Predictions of a model fitted to DFT for real and hypothetical materials

According to ML-r2SCAN, sodium metavanadate (NaVO3) in P4/mbm has a mh* (∥ c) of 2.45 m_e. At the ML-r2SCAN level, langasite-type Ba3Ga2Ge4O14 shows a largest longitudinal piezoelectric stress constant of 0.37 C/m2. According to ML-r2SCAN+rVV10, CaCd2Se2S in P-4m2 has a stiffness matrix element C66 of 5.0 GPa. At the ML-r2SCAN+rVV10 with HSE06 band edges level, the CdSnP2(110)/BiAlO3(11-20) interface shows a conduction band discontinuity ΔEc (positive if higher in CdSnP2) of -0.46 eV.